Properties predicted by machine learning for known or invented materials:

When Zr₃Pd₃Sb₄ [I4̄3d] is calculated with ML-r2SCAN meta-GGA, the shear modulus μ is 50 GPa.
We ran ML-r²SCAN+rVV10 on hexagonal Ti (101̄0)/monoclinic V₂O₅ (001) (remark: this method failed a lab check) and found that its work per unit area to separate the interface into two free surfaces is 5.73 J m-2.
When the (111) facet of SnPt₂ [Fd3̄m] is calculated with ML-RPBE, the E_ad of N using RPBE is 1.38 eV.
We ran ML-r²SCAN+rVV10 on Rb2Na16Ba [R3m] and found that its plasma frequency ω_p is 3.30 eV.
We ran ML-r2SCAN meta-GGA on La₆MgAg₅ [P6̄2m] and found that its enthalpy of formation is -0.20 eV atom⁻¹.
When CaMgIn₄Se₄S₄ [F4̄3m] is calculated with ML-r²SCAN+rVV10, the shear modulus μ is 14.4 GPa.
When the (100) facet of NaSbO₂(OH)₂ [P2₁/c] (from the bulk band edges) is calculated with ML-r2SCAN meta-GGA, the ionisation energy is 6.54 eV.
When a Fe(Mo) center in molybdenum disulphide [P6₃/mmc] (at the chemical potential limit most favorable to the defect) is calculated with ML-r²SCAN+rVV10 with HSE06 band edges (remark: further charges may be stable), the defect formation energy E^f for a mid-gap Fermi level is 2.27 eV.
When the (100) surface of Hf8C7N [Fm-3m] is calculated with ML-r2SCAN meta-GGA, the surface energy γ is 1.83 J m-2.
When Ta₂TeO₈ [C2/m] is calculated with ML-r2SCAN meta-GGA, the electronic contribution to the dielectric constant is 4.35.
We ran ML-r²SCAN with HSE06 band edges on an Oᵢ center in Ca₂PuO₅ [C2/c] (remark: further charges may be stable) and found that its trap level E_t − E_v (+1/0) is 0.89 eV.
When Rb2LiCl3 [Pa-3] is calculated with ML-r2SCAN meta-GGA, the compression modulus is 17.6 GPa.
We ran ML-r²SCAN+rVV10 on bilayer AcBiTe₃ (remark: this method failed a lab check) and found that its energy per unit area required to separate the layers is 0.282 J m-2.
We ran ML-r²SCAN+rVV10 with HSE06 band edges on the Pt (111)–BiOI monolayer interface (remark: this method failed a lab check) and found that its Schottky barrier Φ_n is -0.13 eV.
We ran ML-r²SCAN+U on Bi₂MnTiO₆ [P1] and found that its enthalpy of formation is -2.08 eV atom⁻¹.
We ran ML-r²SCAN+rVV10 on the (101) facet of barium molybdate [I4₁/a] and found that its surface energy γ is 0.67 J m-2.